# A fitted model's guesses for possibly hypothetical materials (not calculations)

We ran ML-DFT (r2SCAN) on a neutral V vacancy in V5Te4 (space group C2/m) (V-rich) and found that its defect formation energy is 0.40 eV.
We ran ML-DFT (r2SCAN) on a neutral Ag vacancy defect (VAg) in Ag4O5S (space group Pmmn, no. 59) (μ_Ag at the Ag-rich limit) and found that its defect formation energy is 0.67 eV.
When a neutral O vacancy in Ac3Ta7O20 (space group Cmmm) (O-rich) is calculated with ML-DFT (r2SCAN), the defect formation energy is 6.23 eV.
When a neutral O vacancy defect (VO) in H2CdTiO4 (space group I-42m, no. 121) (μ_O at the O-rich limit) is calculated with ML-DFT (r2SCAN), the defect formation energy is 3.66 eV.
We ran ML-r²SCAN+rVV10 on a neutral La vacancy defect (VLa) in La4PtSeS2 (space group P2/m, no. 10) (μ_La at the La-rich limit) and found that its defect formation energy is 3.03 eV.
We ran ML-r²SCAN+U on a neutral O vacancy in CaLaMnTaO6 (space group P21) (O-rich) and found that its defect formation energy is 6.58 eV.
When a neutral Ti vacancy defect (VTi) in Sc3TiAl4 (space group P4/mmm, no. 123) (μ_Ti at the Ti-rich limit) is calculated with ML-DFT (r2SCAN), the defect formation energy is 1.54 eV.
We ran ML-DFT (r2SCAN) on a neutral Ni vacancy in NiIr2InB (space group P4/mmm) (Ni-rich) and found that its defect formation energy is 0.91 eV.
When a neutral Ag vacancy defect (VAg) in AgAl5Se8 (space group P-42m, no. 111) (μ_Ag at the Ag-rich limit) is calculated with ML-r²SCAN+rVV10, the defect formation energy is 0.44 eV.
We ran ML-DFT (r2SCAN) on a neutral Se vacancy defect (VSe) in Ba9Sb2Se6 (space group Pnma, no. 62) (μ_Se at the Se-rich limit) and found that its defect formation energy is 4.86 eV.
When a neutral Hg vacancy defect (VHg) in Ag2HgSiSe4 (space group I-42m, no. 121) (μ_Hg at the Hg-rich limit) is calculated with ML-r²SCAN+rVV10, the defect formation energy is 1.23 eV.
When a neutral Mg vacancy defect (VMg) in Mg2Se5 (space group P1, no. 1) (μ_Mg at the Mg-rich limit) is calculated with ML-r²SCAN+rVV10, the defect formation energy is 4.16 eV.
We ran ML-DFT (r2SCAN) on a neutral Pd vacancy defect (VPd) in ZrPd6Ge6 (space group P6/mmm, no. 191) (μ_Pd at the Pd-rich limit) and found that its defect formation energy is 1.05 eV.
When a neutral S vacancy defect (VS) in CaMg8Cd3S12 (space group P1, no. 1) (μ_S at the S-rich limit) is calculated with ML-DFT (r2SCAN), the defect formation energy is 3.65 eV.
When a neutral C vacancy defect (VC) in Ba2C (space group I4/mcm, no. 140) (μ_C at the C-rich limit) is calculated with ML-DFT (r2SCAN), the defect formation energy is 0.83 eV.
We ran ML-DFT (r2SCAN) on a neutral Ge vacancy in Sc2GeN (space group P41212) (Ge-rich) and found that its defect formation energy is 1.76 eV.
We ran ML-DFT (r2SCAN) on a neutral Co vacancy defect (VCo) in Co4Pt (space group I4/m, no. 87) (μ_Co at the Co-rich limit) and found that its defect formation energy is 1.45 eV.
When a neutral B vacancy defect (VB) in TaB4 (space group Immm, no. 71) (μ_B at the B-rich limit) is calculated with ML-DFT (r2SCAN), the defect formation energy is 0.29 eV.
We ran ML-r²SCAN+rVV10 on a neutral S vacancy defect (VS) in Ta2P2AuSeS (space group I4/mmm, no. 139) (μ_S at the S-rich limit) and found that its defect formation energy is 2.70 eV.
When a neutral Se vacancy in Sc3InSe6 (space group I41/amd) (Se-rich) is calculated with ML-DFT (r2SCAN), the defect formation energy is 2.22 eV.
We ran ML-r²SCAN+rVV10 on a neutral Zn vacancy defect (VZn) in SrCaZnGe2 (space group Cmc2_1, no. 36) (μ_Zn at the Zn-rich limit) and found that its defect formation energy is 1.01 eV.
When a neutral Ge vacancy in Ge15Ir2Ru3 (space group P-3m1) (Ge-rich) is calculated with ML-DFT (r2SCAN), the defect formation energy is 0.99 eV.
We ran ML-DFT (r2SCAN) on a neutral Ga vacancy defect (VGa) in Pt2Ga (space group Pnma, no. 62) (μ_Ga at the Ga-rich limit) and found that its defect formation energy is 2.05 eV.
When a neutral Sr vacancy defect (VSr) in SrMg2P (space group Cmcm, no. 63) (μ_Sr at the Sr-rich limit) is calculated with ML-DFT (r2SCAN), the defect formation energy is 2.07 eV.